Estimates, from a fitted model

# ML-estimated volume per atom V₀ [Å³]; ML-estimated bulk modulus [GPa]; ML-estimated shear modulus [gigapascals]
CoC2IBr3, 28 10.3 5.8
Na3BiB4O9, 12.1 48.7 26.6
H12PdC3N2Cl2, 10.0 15.3 7.7
MnVH7C3NO5, 10.0 39.7 16.8
B3K3La2O9, 14.5 63 26.0
PrFe2B2Pt [I4/mmm], 13.1 169 78
SrMgSi, 25 46.0 34.8
Sr3CaMg2W2O12, 12.3 138 79
TbGeRh3, 16.2 165 67
LiTePO5, 12.5 52 31.1
La7VSe8O4 [Pbam], 23 76 33.0
CoH12Br2O12, 10.1 22.8 12.1
BaRu2, 21 91 23.5
Li3Ta2Ge2PO13, 11.9 99 51
CsK2H6N3, 14.7 17.0 10.3
K3Li8MgS6N2O36, 13.5 28.6 15.2
Eu3ReO8 [P21/c], 13.0 144 58
Ca5P12Cd19, 22 59 31.0
Ba3GdGaS6, 26 52 25.8
ErPtBi, 24 116 47.9
CaFeGe, 19.8 69 40.4
Mg3SrTa2S9, 21 57 32.1
BaBiBr3, 36 23.2 9.3
Sr2ErSbO6 [Fm-3m], 13.9 149 78
Y10Pb6O21, 15.8 91 42.9
NiS3H12CN3O6, 10.1 18.5 9.5
Cs5S8, 35 14.3 7.1
GdCo4Ca3O12, 10.5 170 91
InH2Ge6S4I4N2, 26 16.8 9.9
Na2BeH12Se2O14, 10.3 25.1 13.3
SeAg, 23 40.8 11.2
WNi3, 11.9 245 106